Learned estimates of DFT results for possibly hypothetical materials (not calculations)

Within ML-r²SCAN+U shifted to the HSE06 gap, UCuTl2Br8 [No. 10] is found to have an estimated onset–gap separation (E_onset − E_gap) of 0.081 eV.

Within ML-r²SCAN+rVV10 shifted to the HSE06 gap, VOF3 (vanadium trifluoride oxide) [No. 6] is found to have an estimated onset–gap separation (E_onset − E_gap) of 0.095 eV.

Within ML-r²SCAN+rVV10 shifted to the HSE06 gap, NbS2IF [No. 2] is found to have an estimated onset–gap separation (E_onset − E_gap) of 0.346 eV.

Rb5ClBr4 [No. 71] was studied in ML-r²SCAN+rVV10 shifted to the HSE06 gap, where its estimated onset–gap separation (E_onset − E_gap) equals 0.051 eV.

Rb2La2CeSe6 [C2/m] was studied in ML-r²SCAN+rVV10 shifted to the HSE06 gap, where its estimated onset–gap separation (E_onset − E_gap) equals 0.216 eV.

Within ML-r²SCAN shifted to the HSE06 gap, Mg2Ba2GeSi [No. 187] is found to have an estimated onset–gap separation (E_onset − E_gap) of 0.349 eV.

HfNF [C2221] was studied in ML-r²SCAN shifted to the HSE06 gap, where its estimated onset–gap separation (E_onset − E_gap) equals 0.348 eV.

CuFe3MgS8Br4 [No. 4] was studied in ML-r²SCAN+U+rVV10 shifted to the HSE06 gap, where its estimated onset–gap separation (E_onset − E_gap) equals 0.100 eV.

AgZn3Cs3TeF14 [No. 149] was studied in ML-r²SCAN shifted to the HSE06 gap, where its estimated onset–gap separation (E_onset − E_gap) equals 0.319 eV.

CaZn2(PO4)2 (calcium zinc phosphate) [No. 38] was studied in ML-r²SCAN+U shifted to the HSE06 gap, where its estimated onset–gap separation (E_onset − E_gap) equals 0.883 eV.

Se4I4Br3O12F [No. 19] was studied in ML-r²SCAN+rVV10 shifted to the HSE06 gap, where its estimated onset–gap separation (E_onset − E_gap) equals 0.093 eV.

Within ML-r²SCAN+U shifted to the HSE06 gap, Ti5Mn2O18P4 [No. 5] is found to have an estimated onset–gap separation (E_onset − E_gap) of 0.074 eV.

RaTa22H22C20O10 [No. 5] was studied in ML-r²SCAN+rVV10 shifted to the HSE06 gap, where its estimated onset–gap separation (E_onset − E_gap) equals 0.390 eV.

C13H9BrF3N [No. 11] was studied in ML-r²SCAN+rVV10 shifted to the HSE06 gap, where its estimated onset–gap separation (E_onset − E_gap) equals 0.060 eV.

K2AuMnS4 [Fddd] was studied in ML-r²SCAN+rVV10 shifted to the HSE06 gap, where its estimated onset–gap separation (E_onset − E_gap) equals 0.130 eV.

C14H15B3O4S [No. 2] was studied in ML-r²SCAN+rVV10 shifted to the HSE06 gap, where its estimated onset–gap separation (E_onset − E_gap) equals 0.055 eV.

RuMgCl6 [No. 162] was studied in ML-r²SCAN+rVV10 shifted to the HSE06 gap, where its estimated onset–gap separation (E_onset − E_gap) equals 0.072 eV.

CrCaF5 [Immm] was studied in ML-r²SCAN+U shifted to the HSE06 gap, where its estimated onset–gap separation (E_onset − E_gap) equals 1.121 eV.

Within ML-r²SCAN+rVV10 shifted to the HSE06 gap, MgRb3Br5 [No. 140] is found to have an estimated onset–gap separation (E_onset − E_gap) of 0.130 eV.

Within ML-r²SCAN shifted to the HSE06 gap with spin–orbit coupling, BaSrU6Tl8O24 [Amm2] is found to have an estimated onset–gap separation (E_onset − E_gap) of 0.386 eV.

RhAg2LiF6 [No. 148] was studied in ML-r²SCAN shifted to the HSE06 gap, where its estimated onset–gap separation (E_onset − E_gap) equals 0.265 eV.

Lu2SeS2 [No. 166] was studied in ML-r²SCAN shifted to the HSE06 gap, where its estimated onset–gap separation (E_onset − E_gap) equals 0.841 eV.

Fe4Nd2SrBa5O15 [No. 9] was studied in ML-r²SCAN+U shifted to the HSE06 gap (remark: 4f levels left out), where its estimated onset–gap separation (E_onset − E_gap) equals 0.099 eV.

Within ML-r²SCAN+rVV10 shifted to the HSE06 gap, RbCuSe [Cmcm] is found to have an estimated onset–gap separation (E_onset − E_gap) of 0.170 eV.

RuLi2F6 [No. 12] was studied in ML-r²SCAN shifted to the HSE06 gap, where its estimated onset–gap separation (E_onset − E_gap) equals 0.101 eV.

BiCs2RbCl6 [No. 148] was studied in ML-r²SCAN+rVV10 shifted to the HSE06 gap, where its estimated onset–gap separation (E_onset − E_gap) equals 0.093 eV.

Within ML-r²SCAN+rVV10 shifted to the HSE06 gap, Mg4GeS5 [No. 166] is found to have an estimated onset–gap separation (E_onset − E_gap) of 0.878 eV.

Ba3(BO3)2 [Pnnm] was studied in ML-r²SCAN shifted to the HSE06 gap, where its estimated onset–gap separation (E_onset − E_gap) equals 0.779 eV.

BaY2TiO6 [R3] was studied in ML-r²SCAN shifted to the HSE06 gap, where its estimated onset–gap separation (E_onset − E_gap) equals 0.059 eV.

Within ML-r²SCAN shifted to the HSE06 gap, Ba3WO6 [P21/c] is found to have an estimated onset–gap separation (E_onset − E_gap) of 0.393 eV.

Within ML-r²SCAN+rVV10 shifted to the HSE06 gap, C15H13PN2O3 [P-1] is found to have an estimated onset–gap separation (E_onset − E_gap) of 0.048 eV.

Within ML-r²SCAN+rVV10 shifted to the HSE06 gap, Ta3SBr3Cl4 [No. 156] is found to have an estimated onset–gap separation (E_onset − E_gap) of 0.000 eV.